Predictions of a model fitted to DFT for possibly hypothetical materials (not first-principles results)

La5Cu2Ag (I4/mcm) was studied in ML-r2SCAN meta-GGA, where its plasma frequency equals 2.24 eV. Within ML-HSE06 with spin–orbit coupling, the cadmium telluride/ZnxCd1−xTe (x = 0.4375) interface on InP0.4375Sb0.5625(001) (remark: this method failed a lab check) is found to have an electron barrier from the first layer into the second of 0.21 eV.